Machine-learning estimates, not calculations

[estimated HSE06] silicon, Cl_i interstitial paired with a Mn interstitial: charge-conserving binding energy for Cl_i(+1) + Mn_i(0) → Cl_i–Mn_i(+1) = 0.99 eV